1. monolayer InSe on TiSe2: ML-r2SCAN+rVV10 ideal work of separation (unrelaxed) 0.24 J m-2
2. PdBi2 contact to platinum disulfide monolayer: ML-r2SCAN+rVV10 ideal work of separation (unrelaxed) 0.44 J m-2
3. monolayer TiS3 on Ni(111): ML-r2SCAN+rVV10 ideal work of separation (unrelaxed) 2.31 J m-2
4. iron(100) contact to bismuth selenide monolayer: ML-r2SCAN+rVV10 ideal work of separation (unrelaxed) 4.03 J m-2